Estimates, from a fitted model

# ML-estimated volume per atom [Å³]
Rb₂LiNdAs₂O₆: 16.9
Dy2SbTe2: 30
C₂F₂H₈N₃PtTe₄: 15.9
Fe2SiO4F2: 11.0
Na2SbF5 (P21/c): 15.0
TiSi₂Os₂: 14.1
FeK₈Cl₂O₄: 25
rhombohedral LaNi₂.₈Sn₀.₂ (R3̄m): 16.3
CaH2C2O6: 10.3
NdRbAs₄O₁₂: 14.7
monoclinic Ni₃Sb₂S₂ (C2/m): 16.8
SbNO: 17.9
GeRu₀.₁Rh₀.₉: 14.7
Cs₂LiSe₄Ta: 35
CuGeF6: 12.2
K₀.₂₇Rb₀.₇₃Cl: 35
AsCuTb: 19.1
N₂S₃Br: 20
Rb₄H₂CrO₄P: 19.8
orthorhombic KFePO₄·H₂O (Pmn2₁): 11.4
CuH₃SeCl: 15.1
EuIn₂Ru₂: 21
Tl₅Ge₅V₂: 22
C₂SO₄Cl₄: 19.9
Hg2H3Cl: 18.0
orthorhombic Sr₅ZnIn₆S₁₅ (Ama2): 25
orthorhombic Rb₄HgI₆ (Cccm): 45
NaC₆Cl₄O₂: 17.1
CsLaZnSe₃: 32
H2O4Pb2S: 14.0
BaCsVO₄: 19.1
CoMo2F15: 13.7